ML-r²SCAN+U predicts that CuSiO3 (Pmc21) has a shear elastic modulus of 34.8 GPa.
ML-r2SCAN meta-GGA gives Mg4Sr2N (I41/amd) a free-carrier plasma frequency of 3.20 eV.